Estimates from a network trained on simulations for materials that may not exist:

a HgCd2S3(01-12) slab [R-3m, No. 166] was studied in ML-r²SCAN, where its tensile surface stress averaged over directions equals 0.33 N/m. Within ML-r²SCAN, the (100) surface of Sb5Ir2O12 [C2/m] is found to have a tensile surface stress averaged over directions of 0.27 N/m. a Sc3C(10-11) slab [R-3m, No. 166] was studied in ML-r²SCAN, where its tensile surface stress averaged over directions equals 0.73 N/m. Within ML-r²SCAN, the (111) surface of HoRuGa3 [Pm-3m] is found to have a tensile surface stress averaged over directions of 2.05 N/m. Within ML-r²SCAN, the (110) surface of Sc4C5 [Pbam] is found to have a tensile surface stress averaged over directions of 0.07 N/m. Within ML-r2SCAN+rVV10, the (1-13) surface of Na2Au2P2Se6 [P1] is found to have a tensile surface stress averaged over directions of 0.12 N/m. a NaCdP(11-24) slab [P63/mmc, No. 194] was studied in ML-r²SCAN, where its tensile surface stress averaged over directions equals 0.16 N/m. Within ML-r2SCAN+U, the (100) surface of TaSc2O6 [P42nm] is found to have a tensile surface stress averaged over directions of 0.75 N/m. a Sr2CoGePO3(100) slab [P4/nmm, No. 129] was studied in ML-r²SCAN, where its tensile surface stress averaged over directions equals 0.69 N/m. Within ML-r²SCAN, the (001) surface of PtAl [Pnma] is found to have a tensile surface stress averaged over directions of 0.46 N/m. Within ML-r²SCAN, a RuBi(010) slab [Cmcm, No. 63] is found to have a tensile surface stress averaged over directions of 1.48 N/m. Within ML-r²SCAN, a Co4Be3Al(100) slab [Im-3m, No. 229] is found to have a tensile surface stress averaged over directions of 1.80 N/m. a GdTa3N6(10-1) slab [P21/m, No. 11] was studied in ML-r²SCAN, where its tensile surface stress averaged over directions equals 1.60 N/m. Within ML-r²SCAN, a V3O4(001) slab [Imma, No. 74] is found to have a tensile surface stress averaged over directions of 0.25 N/m. a La5Nb5O17(102) slab [Fmmm, No. 69] was studied in ML-r²SCAN, where its tensile surface stress averaged over directions equals 0.84 N/m. Within ML-r²SCAN, the (100) surface of Ba2BN2F [Pnma] is found to have a tensile surface stress averaged over directions of -0.06 N/m. Within ML-r²SCAN, the (101) surface of ZnGeP2 [I-42d] is found to have a tensile surface stress averaged over directions of 2.70 N/m. The (110) surface of Ge3O3N2 [Cmcm] was studied in ML-r²SCAN, where its tensile surface stress averaged over directions equals 0.67 N/m. Within ML-r2SCAN+rVV10, a MgSrSe2(112) slab [P-4m2, No. 115] is found to have a tensile surface stress averaged over directions of 0.33 N/m. a ScPdSi(001) slab [Pnma, No. 62] was studied in ML-r²SCAN, where its tensile surface stress averaged over directions equals 1.57 N/m. The (11-2) surface of Ca2Ag6Sn [C2/m] was studied in ML-r²SCAN, where its tensile surface stress averaged over directions equals 0.82 N/m. a EuVFe3Si2Pd4(101) slab [I4/mmm, No. 139] was studied in ML-r²SCAN, where its tensile surface stress averaged over directions equals 1.01 N/m. The (01-15) surface of TiB3 [R-3m] was studied in ML-r²SCAN, where its tensile surface stress averaged over directions equals 2.19 N/m. The (10-10) surface of Al2Ge [P-62m] was studied in ML-r²SCAN, where its tensile surface stress averaged over directions equals 1.26 N/m.